Properties predicted by machine learning for real and hypothetical materials (not calculations):

When CuFeSc2O6 [Amm2] is calculated with ML-r²SCAN+U, the bulk modulus is 177 GPa.
When Ni2FeNbO6 [R3] is calculated with ML-r²SCAN+U, the bulk modulus is 195 GPa.
We ran ML-r2SCAN meta-GGA on Ti8BeCd3S5O15 [C222] and found that its bulk modulus is 120 GPa.
We ran ML-r2SCAN meta-GGA on Sc5Cu4Au [P4/mmm] and found that its bulk modulus is 100 GPa.
When Ti2Mn2Cr3SiC4 [I4/mmm] is calculated with ML-r2SCAN meta-GGA, the bulk modulus is 196 GPa.
When Ta2VRu5N2 [P4/mbm] is calculated with ML-r2SCAN meta-GGA, the bulk modulus is 318 GPa.
We ran ML-r2SCAN meta-GGA on YFe4P12 [R3m] and found that its bulk modulus is 158 GPa.
When BaBi5 [Cmmm] is calculated with ML-r²SCAN+rVV10, the bulk modulus is 45 GPa.
We ran ML-r2SCAN meta-GGA on Sc3In2B4 [P-3m1] and found that its bulk modulus is 110 GPa.
When Sr4Pd2Pt [R-3m] is calculated with ML-r2SCAN meta-GGA, the bulk modulus is 37 GPa.
When Sc3N2 [R-3c] is calculated with ML-r2SCAN meta-GGA, the bulk modulus is 147 GPa.
When Y3CuO [P-62c] is calculated with ML-r2SCAN meta-GGA, the bulk modulus is 80 GPa.
When Be4Si3SnP8 [Ibam] is calculated with ML-r2SCAN meta-GGA, the bulk modulus is 87 GPa.
When AgZr2S4 [Fd-3m] is calculated with ML-r2SCAN meta-GGA, the bulk modulus is 83 GPa.
When Sc15Mo3W2O30 [Immm] is calculated with ML-r²SCAN+U, the bulk modulus is 191 GPa.
We ran ML-r2SCAN meta-GGA on LaPtAuIn2 [P4/nmm] and found that its bulk modulus is 97 GPa.
We ran ML-r2SCAN meta-GGA on LaZn9Ga3 [C2/m] and found that its bulk modulus is 83 GPa.
We ran ML-r2SCAN meta-GGA on SrPd2Al5 [Immm] and found that its bulk modulus is 82 GPa.
When perovskite ScCrO3 is calculated with ML-r²SCAN+U+rVV10, the bulk modulus is 221 GPa.
We ran ML-r²SCAN+U+rVV10 on Ca5Cd3O8 [R-3m] and found that its bulk modulus is 131 GPa.
We ran ML-r2SCAN meta-GGA on Ba2CrO5 [I4mm] and found that its bulk modulus is 45 GPa.
When Na2Ca3Cl8 [R-3m] is calculated with ML-r2SCAN meta-GGA, the bulk modulus is 19 GPa.
When Sr3CdPtO6 [R-3c] is calculated with ML-r2SCAN meta-GGA, the bulk modulus is 116 GPa.
When Mn2FeCoSi4Ge4 [I4/m] is calculated with ML-r2SCAN meta-GGA, the bulk modulus is 138 GPa.
When AgRhSe4 [P2/m] is calculated with ML-r2SCAN meta-GGA, the bulk modulus is 51 GPa.
We ran ML-r2SCAN meta-GGA on Pd2VSe4 [C2/m] and found that its bulk modulus is 82 GPa.
We ran ML-r2SCAN meta-GGA on Rh3Zn4Mg [P4/mmm] and found that its bulk modulus is 153 GPa.
We ran ML-r2SCAN meta-GGA on BaAs2O6 [P63/mcm] and found that its bulk modulus is 119 GPa.
When RbCdAsS3 [P21/c] is calculated with ML-r²SCAN+rVV10, the bulk modulus is 21 GPa.
When V2NiIrPd8Ru4Rh8 [P4/mmm] is calculated with ML-r2SCAN meta-GGA, the bulk modulus is 247 GPa.
We ran ML-r2SCAN meta-GGA on Sr4Cu5Ag [Amm2] and found that its bulk modulus is 38 GPa.
We ran ML-r2SCAN meta-GGA on Sr6AlV2Mo4O20 [P-62m] and found that its bulk modulus is 175 GPa.